Crystal	Symmetry	System	Theory	Remark	Result
body-centered tetragonal In	-	dilute limit of Ta doping	ML-r²SCAN	-	ΔH_sol (elemental solute reference) 1.89 eV
monoclinic SrAsCuSe3	#11	-	ML-r2SCAN+rVV10	-	effective mass of holes 1.10 mₑ
CaHI bilayer	-	-	ML-r2SCAN+rVV10	this method failed a lab check	work of separation 0.229 J m-2
MgCdSSe	R3m	interstitial H, in the growth that favours it most	ML-r2SCAN+rVV10 with HSE06 band edges	further charges may be stable	midgap formation energy 1.61 eV
NbSn2 on Cd2SeTe(001)	-	-	ML-r²SCAN	-	interface energy per unit area 0.69 J m-2
monoclinic Cs2CdSe3	#9	-	ML-r2SCAN+rVV10	-	effective mass of holes 2.81 mₑ
tetragonal PdTeSe2(1 0 1)	#138	-	ML-r2SCAN+rVV10	-	vacuum work function 5.04 eV
BaSc2S4	Pnma	Hf on Sc's site	ML-r2SCAN with HSE06 band edges	further charges may be stable	(0/+) thermodynamic transition level above the valence band edge 2.22 eV